Learned estimates of DFT results for real and hypothetical materials (not first-principles results).

ML-DFT (r2SCAN) predicts that HfZr7In8N16 [P-3m1] has an elastic shear modulus of 72 GPa. ML-r2SCAN+U predicts that NiAlTeO6 [P1] has an elastic shear modulus of 90 GPa. ML-DFT (r2SCAN) gives Pr9HfMn4Ni3 [I4/m] an elastic shear modulus of 18.4 GPa. ML-r2SCAN+U gives Cu3Al2W2O12 [Pn-3] an elastic shear modulus of 132 GPa. ML-DFT (r2SCAN) predicts that BaGaSiH [P3m1] has an elastic shear modulus of 42.3 GPa. ML-DFT (r2SCAN) predicts that CaSc2Zn6 [P6/mmm] has an elastic shear modulus of 44.0 GPa. ML-DFT (r2SCAN) gives Sc<sub>2</sub>N [No. 166] an elastic shear modulus of 57 GPa. ML-DFT (r2SCAN) gives Pd4Se [Fdd2] an elastic shear modulus of 26.7 GPa.